ZnRh$_{2}$O$_{4}$ (space group No. 2) by ML-r2SCAN+U → transverse elastic wave velocity v$_{t}$ 2.7 km s⁻¹